SnSbBS4 (#4), (100) slab, from the bulk band edges by ML-r²SCAN+rVV10 → E_vac − E_VBM 5.69 eV
In0.1875Al0.8125Sb/InSb on GaSb(001) by ML-HSE06 + SOC (remark: this method failed a lab check) → valence band step from the second layer to the first layer -0.58 eV
Sr0.5Pb0.5Sn0.75Ti0.25O3/Ba0.5Pb0.5Hf0.25Sn0.75O3 on Ba0.5Pb0.5HfO3(001) by an ML model of a dielectric-dependent hybrid + SOC (remark: this method failed a lab check) → conduction band step from the first layer to the second layer -0.03 eV
Ni3MnTe8 (C2/m) by ML-r²SCAN+rVV10 → Drude plasma energy ħΩ_p 3.57 eV
NiPd3Tm8S16 (#115) by ML-r2SCAN meta-GGA → formation energy per atom -1.80 eV per atom
RaZn2O3 (#71), (100) slab by ML-r2SCAN meta-GGA → E_vac − E_VBM 3.83 eV
Ca4SiN4 (P21/c), Li on Ca's site by ML-HSE06 hybrid DFT (remark: further charges may be stable) → (-/0) CTL above the VBM 0.58 eV
Heusler Co2FeSi(111)/pyrochlore La2Zr2O7(110) interface by ML-r²SCAN+rVV10 with HSE06 band edges (remark: this method failed a lab check) → n-type Schottky barrier 1.70 eV